Machine-learning estimates, not calculations

Al on Hf's site next to Sc on Zr's site in Hf0.5Zr0.5O2 in hafnia's polar orthorhombic form, with Hf and Zr in alternate (001) planes was studied in ML-HSE06 (remark: shallow levels aren't counted), where its E(+1/0) − E_VBM equals 0.53 eV.

Within ML-predicted HSE06, the 0 state of Mn(i) in YOF (rhombohedral) is found to have an activation energy for migration of 1.85 eV.

The nearest-neighbour pair of O substituting for As and an interstitial Mn atom in zinc-blende GaAs was studied in ML-HSE06 (remark: shallow levels aren't counted), where its +1/0 charge-state transition energy above the VBM equals 0.71 eV.

Substitutional Cd on the Ge sublattice diffusing with a Ge vacancy in the 0 charge state in Ge (Fd-3m) (diamond-cubic) was studied in ML-estimated r2SCAN, where its migration barrier equals 1.27 eV.

The Ag_Y-Zn_Y pair in C-type Y2O3 was studied in surrogate HSE06, where its binding energy for E_F pinned at mid-gap equals -0.2 eV.

Within ML-estimated HSE06, a complex of a Sc_Si substitution and a vacant Si site in orthorhombic Si2N2O (remark: shallow levels aren't counted) is found to have a ε(+1/0) referenced to the valence band edge of 1.02 eV.

Substitutional S on the O site and an interstitial N atom on neighbouring sites in wurtzite ZnO was studied in estimated HSE06, where its complex binding energy, S_O(0) + N_i(+2) → S_O–N_i(+2) equals 0.29 eV.

A complex of a niobium atom occupying an indium site and selenium on the oxygen site in c-In2O3 was studied in ML-predicted HSE06, where its complex binding energy with E_F at mid-gap equals 0.02 eV.